Estimated by a model fitted to DFT

Q: What does estimated r2SCAN give for S(O) diffusing via V(O) in charge state +2 in ZrO2 (tetragonal)?
A: The long-range migration barrier is 1.53 eV.